{"compound": "NaBa3VS6", "space_group": "R-3c", "method": "ML-r2SCAN+rVV10", "average electron effective mass [mₑ]": 1.90}
{"compound": "BaCuSbSe3", "space_group": "P21/m", "method": "ML-r2SCAN+rVV10", "average electron effective mass [mₑ]": 0.34}